Estimates, from a fitted model

Columns: ML-estimated static permittivity; ML-estimated melting temperature [K]
TmGaO₃: 13, 2139
Fe₀.₉₄S₀.₀₈O₀.₉₂: 21, 1522
Ta₃MnO₂F₁₃: 9, 880
KTeO₃: 15, 1225
Sr₃La₃SbO₁₀: 21, 2183
Ba₄Ti₃PtO₁₂: 34, 1781
Sr2Cu(SeO3)3: 8, 1121
GdRuO₃: 16, 1940
Ta₂Zn₄O₉ [P-3c1]: 15, 1679
YTiNO₆: 14, 1369
Na₆W₆S₂O₂₅: 8, 948
Ba2Gd0.0169DyNbNd0.0011O6.04: 41, 2662
YBrO₄: 9, 1084
Ba3CuO4: 19, 1754
SiTePbO₆: 20, 1415
Ta₄Zn₃Mn₃Co₆O₂₈: 17, 1628
ytterbium trihydride: 14, 997
Ba₅Sb₂Ta₂O₁₅: 21, 2087
Er₀.₉₉Ca₀.₀₁CdO₃: 15, 1856
Ba₂YNb₀.₂₅Ta₀.₇₅Ce₀.₀₁₆O₆.₀₃₂: 38, 2738
Co₀.₉₂O₀.₉₆Se₀.₀₄: 15, 1774
Rb₀.₉₆Cs₀.₀₄I: 4.8, 891
Zr6Sn2N2O21: 20, 1730
Bi₀.₄Y₀.₆VO₄: 22, 1598
TbH₆C₃S₉: 6.8, 597
Cr₂K₃LaO₈: 12, 1399
Ba0.84Fe0.16O: 20, 1647
Al2Si3Ni2O11: 8.0, 1910
La₃Nb₇Cu₂O₂₄: 39, 1740
LaMgO₃: 24, 2249
Pb₀.₇Sn₀.₃O: 20, 1096
EuPSe₄: 11, 1021